Rough figures, taken from calculations and perturbed at random

Task: estimate the approximate HSE06 result for C on O's site next to Ti on Hf's site in baddeleyite-type HfO2.
Answer: binding energy (positive if they attract) (C_O(-2) + Ti_Hf(0) → C_O–Ti_Hf(-2)) 1.12 eV

Task: estimate the approximate HSE06 result for the first-neighbour pair formed by the F_i defect and the O interstitial in 4H-SiC.
Answer: transition level below conduction band (+1/-1) 1.98 eV

Q: What does approximate HSE06 give for Mg on Hf's site next to Si on Hf's site in HfZrO4 (space group Pc) (an ordered alloy) (remark: the host may rearrange around Mg_Hf–Si_Hf(0))?
A: The pair binding energy (Mg_Hf(-1) + Si_Hf(+1) → Mg_Hf–Si_Hf(0)) is 1.78 eV.

Q: What does approximate HSE06 give for the V_O-V_O pair in bixbyite In2O3 (space group Ia-3)?
A: The binding energy (positive if they attract) (v_O(+1) + v_O(+1) → v_O–v_O(+2)) is 1.07 eV.

Q: What does approximate HSE06 give for the Y_Al-V_Al complex in sapphire (Al2O3) (remark: Y_Al–v_Al(+2) can rearrange into a lower defect; the host may rearrange around Y_Al–v_Al(+2); Y_Al–v_Al(+1) can rearrange into a lower defect; the host may rearrange around Y_Al–v_Al(+1); Y_Al–v_Al can rearrange into a lower defect)?
A: The transition level above valence band (+2/+1) is 1.47 eV.

Q: What does approximate HSE06 give for a B_Si substitution paired with substitutional Zr on the Si sublattice in α-quartz SiO2 (space group P3221)?
A: The binding energy, neutral complex from neutral partners is 1.05 eV.

Task: estimate the approximate HSE06 result for the B_Si substitutional defect and one P atom in place of a host Si atom side by side in silicon.
Answer: binding energy (positive if they attract) (Fermi level at the valence band's top) 0.35 eV

Task: estimate the approximate HSE06 result for Si at a site normally held by B adjacent to the Si_As substitutional defect in cubic BAs (space group F-43m).
Answer: binding energy with pair and constituents neutral 2.63 eV